Rough figures, taken from calculations and perturbed at random

| Compound | Space group | Case | Theory | Remark | Result |
|---|---|---|---|---|---|
| SiC | F-43m | Sb migration by the interstitial mechanism, 3C, charge +3 | approximate r²SCAN | r2SCAN's barrier changed by -0.59 eV from the smaller supercell to the larger, so it may not be converged in the cell's size; In r2SCAN a form with the displaced host atom further from the guest, or the host further rearranged, lies up to 0.5 eV below the lowest compact form | E$_{mig}$ for 3D diffusion 3.35 eV |
| zinc-blende InP | F-43m | Mg on In's site next to P on In's site | approximate HSE | - | association energy (isolated defects minus complex) for (Mg$_{\mathrm{In}}$–P$_{\mathrm{In}}$)$^{+}$ from Mg$_{\mathrm{In}}^{-}$ + P$_{\mathrm{In}}^{2+}$ 0.66 eV |
| zinc(II) selenide | F-43m, No. 216 | interstitial platinum (Pt$_{\mathrm{i}}$) diffusion, zinc-blende, charge state 0 | approximate HSE | - | E$_{mig}$ for 3D diffusion 0.85 eV |
| boron nitride | P6$_{3}$/mmc, No. 194 | interstitial nickel (Ni$_{\mathrm{i}}$) diffusion, hexagonal, charge state 0 | approximate r²SCAN | - | migration barrier in the (0 0 1) plane 0.48 eV |
| monoclinic ZrO2 | P21/c | Cl on O's site next to Hf on Zr's site | approximate HSE | - | association energy (isolated defects minus complex) for (Cl$_{\mathrm{O}}$–Hf$_{\mathrm{Zr}}$)$^{-}$ from Cl$_{\mathrm{O}}^{-}$ + Hf$_{\mathrm{Zr}}^{0}$ 0.3 eV |
| θ-aluminum oxide | C2/m, No. 12 | vacancy on the aluminum sublattice | approximate HSE | the host may rearrange around v_Al(+1) | trap depth E$_{c}$ − E$_{t}$ (0/+) 5.6 eV |
| zircon (ZrSiO$_{4}$) | - | lanthanum-nitrogen pair (La$_{\mathrm{Zr}}$–N$_{\mathrm{O}}$) | approximate HSE | - | trap level E$_{t}$ − E$_{v}$ (2-/-) 2.49 eV |
| diamond cubic silicon | Fd-3m, No. 227 | gold-bismuth pair (Au$_{\mathrm{Si}}$–Bi$_{\mathrm{Si}}$) | approximate HSE | - | association energy (isolated defects minus complex) for (Au$_{\mathrm{Si}}$–Bi$_{\mathrm{Si}}$)$^{0}$ from Au$_{\mathrm{Si}}^{-}$ + Bi$_{\mathrm{Si}}^{+}$ 0.73 eV |
| HZO | Pc, No. 7 | magnesium-titanium pair (Mg$_{\mathrm{Hf}}$–Ti$_{\mathrm{Hf}}$), ordered mixed crystal | approximate HSE | - | association energy (isolated defects minus complex) for (Mg$_{\mathrm{Hf}}$–Ti$_{\mathrm{Hf}}$)$^{3-}$ from Mg$_{\mathrm{Hf}}^{2-}$ + Ti$_{\mathrm{Hf}}^{-}$ -0.22 eV |
| HfO2 | Pca21 | Si on Hf's site next to Zr on Hf's site | approximate HSE | - | association energy (isolated defects minus complex) for (Si$_{\mathrm{Hf}}$–Zr$_{\mathrm{Hf}}$)$^{-}$ from Si$_{\mathrm{Hf}}^{-}$ + Zr$_{\mathrm{Hf}}^{0}$ 0.17 eV |
| hexagonal La2O3 | P-3m1 | F on O's site next to Si on La's site | approximate HSE | - | trap level E$_{t}$ − E$_{v}$ (0/2+) 4.67 eV |
| wurtzite aluminum nitride | P6$_{3}$mc, No. 186 | yttrium-vacancy pair (Y$_{\mathrm{Al}}$–V$_{\mathrm{Al}}$) | approximate HSE | Y_Al–v_Al can rearrange into a lower defect; v_Al can rearrange into a lower defect | association energy (isolated defects minus complex) for neutral pair from neutral constituents 0.12 eV |
| indium(III) oxide | Ia-3, No. 206 | interstitial fluorine (F$_{\mathrm{i}}$) diffusion, bixbyite, charge state -1 | approximate r²SCAN | - | E$_{mig}$ for 3D diffusion 1.7 eV |
| IGZO | P2/m, No. 10 | tungsten-zinc pair (W$_{\mathrm{In}}$–Zn$_{\mathrm{Ga}}$), ordered mixed crystal | approximate HSE | - | association energy (isolated defects minus complex) for (W$_{\mathrm{In}}$–Zn$_{\mathrm{Ga}}$)$^{+}$ from W$_{\mathrm{In}}^{2+}$ + Zn$_{\mathrm{Ga}}^{-}$ 0.45 eV |
| α-germanium | - | sulfur-antimony pair (S$_{\mathrm{Ge}}$–Sb$_{\mathrm{Ge}}$) | approximate HSE | - | association energy (isolated defects minus complex) for neutral pair from neutral constituents 1.18 eV |
| β-Ga2O3 | C2/m | Si on Ga's site next to interstitial H | approximate HSE | - | trap depth E$_{c}$ − E$_{t}$ (0/2+) 0.43 eV |